Surrogate-model predictions

| crystal | method | remark | interfacial work of separation [J m⁻²] |
|---|---|---|---|
| TaP(001)/GaPO₄(10-12) | ML-r2SCAN+rVV10 | this method failed a lab check: work of separation | 3.25 |